| crystal | space group | case | method | remark | result |
|---|---|---|---|---|---|
| AlGaSb2(001) contacted by Ti3Pd5 | - | - | ML-r2SCAN | - | interfacial energy σ 0.17 J/m² |
| Sm3VS7 | P2_1/c | temperature: 300 | ML-r2SCAN | - | directionally averaged lattice thermal conductivity κl at room temperature for a monoisotopic composition (Peierls–Boltzmann equation, r2SCAN) 1.35 W/m·K |
| Li3Sb | P6_3/mmc | - | ML-r2SCAN+rVV10 | - | directionally averaged lattice thermal conductivity κl at room temperature for a monoisotopic composition (Peierls–Boltzmann equation, r2SCAN) 3.10 W/m·K |
| Al3GaO4 | P-6m2 | (10-12) surface | ML-BEEF-vdW, on RPBE's structures | - | BEEF-vdW adsorption energy of OOH 2.35 eV |
| ZnP2 | P4_32_12 | Zn vacancy (v_Zn) diffusion, ion charge: 2, path: the easiest | ML-r2SCAN on a learned potential's paths | - | migration barrier Em 1.24 eV |
| 1L zirconium disulfide supported on vanadium diselenide | - | - | ML-r2SCAN+rVV10 with HSE06 band edges | this method failed a lab check | n-type Schottky barrier 0.34 eV |
| gallium nitride (000-1) contacted by hafnium diboride | - | - | ML-r2SCAN | - | interfacial energy σ 0.14 J/m² |
| Ca2RaAs4 | Fdd2 | N on the As site (N_As), in the growth limit that most favours this defect | ML-r2SCAN+rVV10 with HSE06 band edges | further charges may be stable | E_form (EF at midgap) 2.26 eV |
| amorphous Te58Al27Zn15 oxide | - | - | ML-r2SCAN with HSE06's shift | a learned potential made the glass; this method failed a lab check | estimated band gap energy by the Tauc method 3.81 eV |
| Te9(PO4)8 | P-1 | - | ML-HSE06 | - | estimated energy band gap 4.44 eV |
| LiAg2FeLu2O6 | R-3m | (01-18) surface | ML-r2SCAN | - | ionization potential 4.68 eV |
| GeH4 | Fdd2 | interstitial H (H_i) | ML-r2SCAN with HSE06 band edges | further charges may be stable | E(0/1+) - E_VBM 3.68 eV |
| Ca2Ge3O8 | C2/m | (100)-oriented surface | ML-r2SCAN | - | ionization potential 3.43 eV |
| Na2Yb2Er2B4TeO16 | P21/c | - | ML-HSE06 | 4f levels left out | estimated energy band gap 4.66 eV |
| AlPd5P | P4/mmm | Al_i diffusion, path: the easiest | ML-r2SCAN on a learned potential's paths | - | migration barrier Em 1.93 eV |
| MgCdZn2Te4 | I-42m | - | ML-HSE06 with spin-orbit coupling | - | estimated energy band gap 2.02 eV |
| interface between a-Y0.9Ca0.1O1.45 and 4H-SiC | - | - | ML-r2SCAN with hybrid band edges | a learned potential made the glass; this method failed a lab check | conduction band discontinuity (insulator relative to the semiconductor) -0.21 eV |
| Cmc21 Si2N2O(110) on R-3m Bi2Te2S(0001) | - | - | ML-r2SCAN+rVV10 | this method failed a lab check | work of interfacial separation 0.42 J/m² |
| ZrAs | P2_13 | (110)-oriented surface | ML-r2SCAN | - | electron work function 4.31 eV |
| AlB2-type yttrium disilicide (10-10) on top of hexagonal gallium nitride (11-20) | - | - | ML-r2SCAN+rVV10 with HSE06 band edges | this method failed a lab check | n-type Schottky barrier 0.81 eV |
| Zr2VCuAg2P2Au2 | C2 | - | ML-r2SCAN, from the Fermi surface | - | mean plasma energy ħω_p 1.98 eV |
| tantalum disulfide (0001) on top of bismuth indate (110) | - | - | ML-r2SCAN+rVV10 with HSE06 band edges | this method failed a lab check | n-type Schottky barrier 2.88 eV |
| 1L tin selenide supported on palladium ditelluride | - | - | ML-r2SCAN+rVV10 | - | unrelaxed work of separation W_sep 0.43 J/m² |
| MgIn2GeAs4 | I-42m | (102) surface, from the bulk band edges | ML-HSE06 | - | ionization potential 5.38 eV |
| a-Zr0.67Si0.33O1.455N0.364 | - | - | ML-r2SCAN+rVV10 | a learned potential made the glass | modulus of elasticity 126 GPa |
| MgS | Fm-3m | Sb on the S site (Sb_S) | an ML model of the study of a defect (r2SCAN, against HSE06's band edges) | further charges may be stable | defect formation energy at mid-gap under the most favorable growth conditions 2.14 eV |
| Ni8Pt2As | C2/m | - | ML-HSE06 | - | estimated energy band gap 0.00 eV |
| amorphous S44Ti39Si17 oxide | - | - | ML-r2SCAN | a learned potential made the glass | DC dielectric constant 10.3 |
| CaS2O6 | R3 | (01-12)-oriented surface, from the bulk band edges | ML-r2SCAN | - | ionization potential 7.94 eV |
| Mn2Ni6Mo3W14 | P-42m | - | ML-r2SCAN | - | orientation-averaged linear expansion coefficient α(300 K) 6.2 ×10⁻⁶ K⁻¹ |
| Y3Mg6Ge15As4 | P-3m1 | Y vacancy (v_Y) diffusion, ion charge: 3, path: the easiest | ML-HSE06 on a learned potential's paths | - | migration barrier Em 1.96 eV |
| Sr3Mn2TiO9 | P-3m1 | - | ML-r2SCAN+U and HSE06 | - | static εr 58.3 |